Machine-learning estimates for materials that may not exist (not calculations).

ML-r2SCAN+rVV10 run on Cr(110)–Mo-terminated Mo2B(001) (CuAl2 structure) interface (remark: this method failed a lab check) finished: work of separation = 4.9 J/m²
ML-r2SCAN+rVV10 run on CoAl(110)–LiCl(001) (rock salt structure) interface (remark: this method failed a lab check) finished: work of separation = 0.3 J/m²
ML-r2SCAN+rVV10 run on Sb(0001)–Ti5Si3(10−10) (Mn5Si3 structure) interface (remark: this method failed a lab check) finished: work of separation = 1.4 J/m²
ML-r2SCAN+rVV10 run on Al(001)–CaO(001) (rock salt structure) interface (remark: this method failed a lab check) finished: work of separation = 0.9 J/m²
ML-r2SCAN+rVV10 run on Mo(110) on Sr-ended SrHfO3(101) (orthorhombic perovskite structure) (remark: this method failed a lab check) finished: work of separation = 1.2 J/m²
ML-r2SCAN+rVV10 run on Os(0001)–NbSi2(11−21) (C40 structure) interface (remark: this method failed a lab check) finished: work of separation = 4.8 J/m²
ML-r2SCAN+rVV10 run on Rh(001)–Nb-terminated NbB2(0001) (aluminium diboride structure) interface (remark: this method failed a lab check) finished: work of separation = 6.3 J/m²
ML-r2SCAN+rVV10 run on Re(0001) on ZrSi(210) (FeB structure) (remark: this method failed a lab check) finished: work of separation = 4.0 J/m²
ML-r2SCAN+rVV10 run on Al(111)–ZnO(10−10) (wurtzite structure) interface (remark: this method failed a lab check) finished: work of separation = 1.6 J/m²
ML-r2SCAN+rVV10 run on Al(111)–N-terminated Ta2N(11−21) (ε-Fe2N structure) interface (remark: this method failed a lab check) finished: work of separation = 2.2 J/m²
ML-r2SCAN+rVV10 run on CuAu(101)–Ta-terminated TaN(10−11) (tungsten carbide structure) interface (remark: this method failed a lab check) finished: work of separation = 3.6 J/m²
ML-r2SCAN+rVV10 run on Pd(111) on B-ended NbB2(0001) (aluminium diboride structure) (remark: this method failed a lab check) finished: work of separation = 4.0 J/m²
ML-r2SCAN+rVV10 run on Ni(111)–Si-terminated Mo3Si(110) (A15 structure) interface (remark: this method failed a lab check) finished: work of separation = 4.1 J/m²
ML-r2SCAN+rVV10 run on Ir(001) on Si-ended W5Si3(110) (W5Si3 structure) (remark: this method failed a lab check) finished: work of separation = 5.0 J/m²
ML-r2SCAN+rVV10 run on Ru(0001)–Ga2O3(0001) (corundum structure) interface (remark: this method failed a lab check) finished: work of separation = 1.5 J/m²
ML-r2SCAN+rVV10 run on Sr(111)–MoB2(10−14) (rhombohedral MoB2 structure) interface (remark: this method failed a lab check) finished: work of separation = 2.3 J/m²
ML-r2SCAN+rVV10 run on CoAl(110)–MgWO4(010) (wolframite structure) interface (remark: this method failed a lab check) finished: work of separation = 0.7 J/m²
ML-r2SCAN+rVV10 run on K(110) on AlF3(10−10) (rhombohedral trifluoride structure) (remark: this method failed a lab check) finished: work of separation = 0.6 J/m²
ML-r2SCAN+rVV10 run on Mg(0001)–MgTiO3(10−14) (ilmenite structure) interface (remark: this method failed a lab check) finished: work of separation = 0.9 J/m²
ML-r2SCAN+rVV10 run on Cu(111)–C-terminated Ti3AlC(001) (antiperovskite structure) interface (remark: this method failed a lab check) finished: work of separation = 3.1 J/m²
ML-r2SCAN+rVV10 run on Ba(110)–Ga2O3(100) (β-gallia structure) interface (remark: this method failed a lab check) finished: work of separation = 1.3 J/m²
ML-r2SCAN+rVV10 run on CoAl(110)–Si2N2O(110) (sinoite structure) interface (remark: this method failed a lab check) finished: work of separation = 1.9 J/m²
ML-r2SCAN+rVV10 run on TiN(001)–IrO2(110) (rutile structure) interface (remark: this method failed a lab check) finished: work of separation = 3.0 J/m²
ML-r2SCAN+rVV10 run on Pd(001) on ZnTiO3(0001) (ilmenite structure) (remark: this method failed a lab check) finished: work of separation = 1.3 J/m²
ML-r2SCAN+rVV10 run on Pt3Sn(111)–NbB(111) (CrB structure) interface (remark: this method failed a lab check) finished: work of separation = 3.8 J/m²
ML-r2SCAN+rVV10 run on Cd(0001)–Zr-terminated SrZrO3(101) (orthorhombic perovskite structure) interface (remark: this method failed a lab check) finished: work of separation = 0.7 J/m²
ML-r2SCAN+rVV10 run on RuAl(110)–LiNbO3(11−20) (lithium niobate structure) interface (remark: this method failed a lab check) finished: work of separation = 1.5 J/m²
ML-r2SCAN+rVV10 run on Ga(010)–YVO4(100) (zircon structure) interface (remark: this method failed a lab check) finished: work of separation = 0.6 J/m²
ML-r2SCAN+rVV10 run on Ru(0001)–MoSi2(110) (molybdenum disilicide structure) interface (remark: this method failed a lab check) finished: work of separation = 5.1 J/m²
ML-r2SCAN+rVV10 run on Ru(0001) on WB(110) (α-MoB structure) (remark: this method failed a lab check) finished: work of separation = 4.7 J/m²
ML-r2SCAN+rVV10 run on Sn(100)–Nb2C(0001) (anti-CdI2 structure) interface (remark: this method failed a lab check) finished: work of separation = 3.3 J/m²
ML-r2SCAN+rVV10 run on Sb(0001)–BaF2(111) (fluorite structure) interface (remark: this method failed a lab check) finished: work of separation = 0.2 J/m²